Q: What does ML-HSE06 with spin–orbit coupling give for Al0.0625Ga0.9375N/In0.125Al0.875N on GaN(10−10) (remark: this method failed a lab check)?
A: The valence band offset of Al0.0625Ga0.9375N with respect to In0.125Al0.875N is 0.37 eV.

Q: What does ML-DFT-r2SCAN give for the (010) surface plane of GaLuCaO4 (P-1)?
A: The IP is 5.59 eV.

Q: What does ML-r2SCAN+rVV10 give for amorphous Al–Si–Sc–O–N (26.9 at.% Al, 11.7 at.% Si, 4.8 at.% Sc, 28.3 at.% O and 28.3 at.% N) (remark: a learned potential made the glass)?
A: The density (d) is 3.13 g cm⁻³.

Task: estimate the ML-DFT-r2SCAN result for RhCu3Ca4Sr4 (P-6).
Answer: bulk modulus 25.6 GPa

Q: What does ML-DFT-r2SCAN give for Hf3CoNi2 (P4/mmm)?
A: The ΔHf is -0.39 eV/atom.

Q: What does ML-DFT-HSE06 give for ErY2CuO6 (Cm)?
A: The ion-clamped dielectric constant is 4.64.

Task: estimate the ML-r2SCAN+rVV10 result for a neutral missing Zn atom in ordered Mg0.5Zn0.5Te (P-4m2) (zinc-rich environment).
Answer: defect formation enthalpy ΔHf 3.14 eV

Q: What does ML-DFT-PBEsol give for the (001) surface plane of Bi10Nb6TaPaO2 (Amm2)?
A: The E_surf is 0.34 J/m2.